# A fitted model's guesses

## MoN/β-Ga₂O₃ (100)
ML-r2SCAN with HSE06 band edges results
remark: this method failed a lab check
Schottky barrier Φn: 0.5 eV